## Be3SiAs2Te2 (P-4m2), temperature: 300
ML-r²SCAN+rVV10 results
isotopically pure average lattice thermal conductivity at 300 K (r2SCAN, BTE): 86 W/m·K

## MgAl2Te4 (I-4)
ML-r²SCAN results
isotopically pure average lattice thermal conductivity at 300 K (r2SCAN, BTE): 5.1 W/m·K

## Ba2Sr2ZrTe3O3 (Cc)
ML-r²SCAN results
isotopically pure average lattice thermal conductivity at 300 K (r2SCAN, BTE): 1.60 W/m·K

## InGeS3 (P-31m)
ML-r²SCAN+D4 results
isotopically pure average lattice thermal conductivity at 300 K (r2SCAN, BTE): 5.6 W/m·K